Estimates for ideal, clean interfaces

With ML-r²SCAN+rVV10, we obtain for the Y5Si3(0001)/SrZn2As2(0001) interface (remark: this method failed a lab check: work of separation) an ideal work of separation of 1.95 J m-2. With ML-r²SCAN+rVV10, we obtain for Im-3m W(110) on Fm-3m Pb(110) an ideal work of separation of 2.1 J m-2. Calculations on the PrH2(111)/NbIr(110) interface with ML-r²SCAN+rVV10 yield an ideal work of separation of 2.73 J m-2. With ML-r²SCAN+rVV10, we obtain for the TiGe2(111)/Ni3Sn4(100) interface an ideal work of separation of 2.45 J m-2. Calculations on the ZrPtGe(100)/CsPbCl3(100) interface with ML-r²SCAN+rVV10 (remark: this method failed a lab check: work of separation) yield an ideal work of separation of 1.9 J m-2. Calculations on the InGaN2(100) [wurtzite (11-20)]/CaZn2As2(10-11) interface with ML-r²SCAN+rVV10 yield an ideal work of separation of 1.46 J m-2. With ML-r²SCAN+rVV10, we obtain for the Bi(01-12)/Na3AgO2(011) interface (remark: this method failed a lab check: work of separation) an ideal work of separation of 0.68 J m-2. Calculations on the BaAg5(11-21)/Pt3Si(110) interface with ML-r²SCAN+rVV10 yield an ideal work of separation of 2.4 J m-2. With ML-r²SCAN+rVV10, we obtain for the CuGaS2(110)/c-BN(110) interface an ideal work of separation of 0.75 J m-2. With ML-r²SCAN+rVV10, we obtain for the rock salt-structured KBr(001)–NiAl(110) interface (remark: this method failed a lab check: a work of adhesion's change between two substrates) an ideal work of separation of 0.35 J m-2. With ML-r²SCAN+rVV10, we obtain for the Be(0001)/Sr2Nb5O9(001) interface an ideal work of separation of 1.44 J m-2. With ML-r²SCAN+rVV10, we obtain for the Tm(0001)/Hf(10-11) interface an ideal work of separation of 3.1 J m-2. Calculations on the ScSb(100)/Th(100) interface with ML-r²SCAN+rVV10 yield an ideal work of separation of 1.67 J m-2. With ML-r²SCAN+rVV10, we obtain for P-31m Li2ZrF6(10-10) on R-3m SrCN2(11-20) an ideal work of separation of 0.54 J m-2. Calculations on the Ta2Ni(110)/YMg(110) interface with ML-r²SCAN+rVV10 yield an ideal work of separation of 3.21 J m-2. Calculations on the Co2MnGa(110)/CaO(100) interface with ML-r²SCAN+rVV10 (remark: this method failed a lab check: work of separation) yield an ideal work of separation of 1.1 J m-2.